Machine-learning estimates, not calculations

| crystal | theory | remark | work of separation [J m⁻²] |
|---|---|---|---|
| Pnma PtGe(001) on P4/nmm TmOI(001) | estimated r2SCAN+rVV10 | this method failed a lab check: work of separation | 0.43 |
| tetragonal Sr4P2O(101)/orthorhombic GeSe(100) stack | estimated r2SCAN+rVV10 | - | 0.96 |
| Im-3m Nb(110) on Fm-3m Pt(100) | estimated r2SCAN+rVV10 | - | 6.46 |
| tetragonal RuO2(110)/tetragonal InGaSb2(112) [zincblende (110)] stack | estimated r2SCAN+rVV10 | this method failed a lab check: work of separation | 1.41 |
| Sb(0001) on a Ti-terminated CaTiO3(010) (orthorhombic perovskite structure) substrate | estimated r2SCAN+rVV10 | this method failed a lab check: a work of adhesion's change between two substrates | 0.36 |
| hexagonal Co(0001)/cubic C(110) stack | estimated r2SCAN+rVV10 | this method failed a lab check: work of separation | 4.41 |
| cubic ThRh3(110)/cubic PdAs2(100) stack | estimated r2SCAN+rVV10 | - | 3.32 |
| cubic Nb3Sn(111)/rhombohedral BiI3(0001) stack | estimated r2SCAN+rVV10 | this method failed a lab check: work of separation | 1.3 |
| P63/mmc Mg(10-11) on I-42d AgAlTe2(101) | estimated r2SCAN+rVV10 | this method failed a lab check: work of separation | 1.06 |
| hexagonal GaS(0001)/rhombohedral KPrS2(10-14) stack | estimated r2SCAN+rVV10 | - | 0.28 |
| tetragonal VNi3(001)/cubic HfN(100) stack | estimated r2SCAN+rVV10 | - | 3.29 |
| cubic NbN(100)/cubic Nb3Sn(110) stack | estimated r2SCAN+rVV10 | - | 3.51 |
| Ga(010) on a HfSi(210) (FeB structure) substrate | estimated r2SCAN+rVV10 | this method has passed no lab check, and failed one on pairs that react | 2.07 |
| cubic Yb(111)/cubic NaF(100) stack | estimated r2SCAN+rVV10 | this method failed a lab check: work of separation | 0.4 |
| orthorhombic V3B4(001)/trigonal BiPO4(10-10) stack | estimated r2SCAN+rVV10 | this method failed a lab check: work of separation | 2.4 |
| P63/mmc Pt2Si3(0001) on C2/c Lu2SiO5(10-1) | estimated r2SCAN+rVV10 | this method failed a lab check: work of separation | 1.02 |